Estimated by a model fitted to DFT

surrogate HSE06 gives an yttrium–boron defect pair (YSi–BSi) in orthorhombic disilicon dinitride oxide (No. 36) (remark: shallow levels aren't counted) a (+/0) defect level above the top of the valence band of 0.52 eV.

ML-estimated HSE06 predicts that a cobalt–indium defect pair (Co_i–In_Ga) in gallium nitride has a complex binding energy for neutral defects (isolated defects minus complex) of 0.05 eV.

ML-HSE06 predicts that a beryllium–carbon defect pair (Be_i–C_O) in monoclinic hafnium oxide (No. 14) has a complex binding energy for C_O⁶⁺ + Be_i²⁺ → (C_O–Be_i)⁸⁺ (isolated defects minus complex) of -2.15 eV.

ML-estimated HSE06 predicts that a strontium–chlorine defect pair (SrCe–ClO) in ceria (CeO2) has a complex binding energy for neutral defects (isolated defects minus complex) of 3.44 eV.

surrogate HSE06 predicts that interstitial F next to interstitial Ni in 4H-SiC (P63mc) has a complex binding energy for F_i⁻ + Ni_i⁰ → (F_i–Ni_i)⁻ (isolated defects minus complex) of 0.48 eV.

estimated r2SCAN predicts that In_i migration in tetragonal tin monoxide (+1 charge state) has a migration barrier of 0.77 eV.

ML-estimated HSE06 predicts that vacancy-assisted diffusion of substitutional phosphorus on aluminum sites in aluminum nitride (-1 charge state) has a migration barrier of 3.49 eV.

ML-r2SCAN predicts that W_i migration in indium phosphide (+2 charge state) has a migration barrier of 1.24 eV.

ML-predicted HSE06 gives a silicon–phosphorus defect pair (SiY–PO) in cubic yttrium oxide a complex binding energy for neutral defects (isolated defects minus complex) of 4.08 eV.

ML-predicted HSE06 predicts that a niobium–niobium defect pair (NbSn–NbSn) in cassiterite (tin dioxide) has a complex binding energy for neutral defects (isolated defects minus complex) of -0.18 eV.

ML-predicted HSE06 predicts that a complex of the vanadium interstitial and a substitutional chlorine impurity in silicon has a complex binding energy for Fermi energy at mid-gap (isolated defects minus complex) of 1.33 eV.

surrogate HSE06 gives an aluminum–carbon defect pair (Al_i–C_Al) in α-alumina (No. 167) a complex binding energy for C_Al⁻ + Al_i³⁺ → (C_Al–Al_i)²⁺ (isolated defects minus complex) of 4.82 eV.

ML-HSE06 predicts that a zinc–zinc defect pair (ZnGe–ZnGe) in germanium has a complex binding energy for Zn_Ge²⁻ + Zn_Ge²⁻ + h⁺ → (Zn_Ge–Zn_Ge)³⁻ (isolated defects minus complex) of -0.75 eV.

ML-estimated r2SCAN predicts that Nb migration by the interstitial mechanism in GeO2 (P42/mnm) (rutile, charge +3) has a migration barrier of 1.96 eV.

ML-predicted HSE06 gives a sodium–gallium defect pair (Na_i–Ga_La) in rhombohedral lanthanum aluminate (remark: shallow levels aren't counted) a (3+/2+) defect level below the bottom of the conduction band of 5.32 eV.

ML-HSE06 predicts that a hafnium–beryllium defect pair (HfMo–BeMo) in 2H-molybdenum disulfide has a complex binding energy for Be_Mo⁰ + Hf_Mo⁻ → (Be_Mo–Hf_Mo)⁻ (isolated defects minus complex) of 1.05 eV.

estimated HSE06 gives Ag on Zr's site next to Sn on Zr's site in monoclinic ZrO2 (P21/c) a complex binding energy for Ag_Zr³⁻ + Sn_Zr⁰ → (Ag_Zr–Sn_Zr)³⁻ (isolated defects minus complex) of 0.2 eV.

ML-predicted HSE06 predicts that As on O's site next to Sr on In's site in bixbyite In2O3 (Ia-3) has a complex binding energy for neutral defects (isolated defects minus complex) of 2 eV.

estimated HSE06 gives a lithium–lanthanum defect pair (Li_i–La_Ga) in beta-gallium oxide (remark: shallow levels aren't counted) a (2+/+) defect level below the bottom of the conduction band of 3.84 eV.

ML-predicted HSE06 predicts that a vacancy–scandium defect pair (VTe–ScZn) in zinc telluride has a complex binding energy for Sc_Zn⁻ + V_Te⁰ → (Sc_Zn–V_Te)⁻ (isolated defects minus complex) of 0.75 eV.

surrogate HSE06 predicts that a gallium–carbon defect pair (GaSi–CSi) in tetragonal hafnium silicate (No. 141) has a complex binding energy for C_Si⁺ + Ga_Si⁻ → (C_Si–Ga_Si)⁰ (isolated defects minus complex) of 0.76 eV.

ML-HSE06 gives a strontium–lutetium defect pair (SrSi–LuSi) in alpha-quartz silica a complex binding energy for neutral defects (isolated defects minus complex) of -0.21 eV.

estimated HSE06 predicts that Sb on La's site next to Si on O's site in hexagonal La2O3 (P-3m1) (remark: shallow levels aren't counted) has a (0/−) defect level below the bottom of the conduction band of 1.6 eV.

estimated HSE06 gives beryllium on the titanium site neighboring potassium on the titanium site in tetragonal strontium titanium trioxide (remark: shallow levels aren't counted) a (−/3−) defect level above the top of the valence band of 1.11 eV.

ML-HSE06 gives a strontium–aluminum defect pair (SrCd–AlCd) in cadmium telluride a complex binding energy for Al_Cd⁺ + Sr_Cd⁰ → (Al_Cd–Sr_Cd)⁺ (isolated defects minus complex) of 0.12 eV.

estimated r2SCAN gives Fe_i migration in rhombohedral lithium tantalate (+1 charge state) a migration barrier of 1.21 eV.

estimated HSE06 gives a gallium–antimony defect pair (Ga_i–Sb_Ga) in monoclinic IGZO (No. 10) (atomically ordered alloy) (remark: shallow levels aren't counted) a (2+/+) defect level above the top of the valence band of 2.77 eV.

ML-HSE06 predicts that Cu on Zn's site next to Ge on Zn's site in zinc-blende ZnS (F-43m) (remark: shallow levels aren't counted) has a (2+/+) defect level above the top of the valence band of 0.08 eV.

ML-estimated HSE06 gives a silicon–carbon defect pair (SiZr–CZr) in monoclinic ordered Hf0.5Zr0.5O2 (No. 7) (atomically ordered alloy) (remark: shallow levels aren't counted) a (0/2−) defect level below the bottom of the conduction band of 1.21 eV.

ML-predicted HSE06 predicts that an iron–nitrogen defect pair (Fe_i–N_O) in zinc oxide has a complex binding energy for N_O⁻ + Fe_i⁺ → (N_O–Fe_i)⁰ (isolated defects minus complex) of 0.96 eV.

ML-r2SCAN predicts that Ge migration by the vacancy mechanism in TaC (Fm-3m) (rock-salt, on Ta's site, paired with a vacancy of Ta) has a migration barrier of 4.33 eV.

ML-estimated HSE06 predicts that a cobalt–niobium defect pair (Co_i–Nb_Ti) in anatase titanium dioxide (remark: shallow levels aren't counted) has a (4+/3+) defect level above the top of the valence band of 1.41 eV.